Surrogate-model predictions

1. 4H-SiC in P6_3mc, nearest-neighbor Sc(Si)–O(i) pair: ML-predicted HSE06 (remark: shallow levels aren't counted) ε(−3/−1) − E_v 2.93 eV